Surrogate-model predictions.

compound, symmetry, functional, predicted bandgap energy [eV]
cubic VHfF₆, Fm3̄m, ML-PBE0, 4.7